Estimates for ideal, clean interfaces

1. Th (100)/GeAsSe (001) junction: surrogate r²SCAN+rVV10 (remark: this method failed a lab check: work of separation) work of interfacial separation 2.51 J/m2
2. KLaTe₂ (011̄2)/RbHoSe₂ (101̄4) junction: surrogate r²SCAN+rVV10 work of interfacial separation 0.39 J/m2
3. Fm-3m YB12(100) on Im-3m V(100): surrogate r²SCAN+rVV10 work of interfacial separation 5.78 J/m2
4. PtSe₂ (0001)/RbLaSe₂ (112̄0) junction: surrogate r²SCAN+rVV10 (remark: this method failed a lab check: work of separation) work of interfacial separation 0.42 J/m2
5. SrS₂ (112)/InN (101̄0) junction: surrogate r²SCAN+rVV10 work of interfacial separation 1.66 J/m2
6. RbCl (110)/HfSiO₄ (101) junction: surrogate r²SCAN+rVV10 work of interfacial separation 1.16 J/m2
7. Re (101̄0)/Cu₂ZnGeS₄ (001) junction: surrogate r²SCAN+rVV10 (remark: this method failed a lab check: work of separation) work of interfacial separation 1.85 J/m2
8. Al(001) on ScN(001) (rock salt structure): surrogate r²SCAN+rVV10 (remark: this method failed its lab check) work of separation (WoS) 1.1 J/m2
9. Ag₂F (011̄1)/OsSb₂ (010) junction: surrogate r²SCAN+rVV10 (remark: this method failed a lab check: work of separation) work of interfacial separation 1.11 J/m2
10. Cu₂HgSiS₄ (110)/ZnSiN₂ (100) junction: surrogate r²SCAN+rVV10 work of interfacial separation 0.98 J/m2
11. Nb₅N₆ (101̄0)/ZnAl₂S₄ (100) junction: surrogate r²SCAN+rVV10 (remark: this method failed a lab check: work of separation) work of interfacial separation 1.86 J/m2
12. LiPd (0001)/ε-GaSe (0001) junction: surrogate r²SCAN+rVV10 (remark: this method failed a lab check: work of separation) work of interfacial separation 0.94 J/m2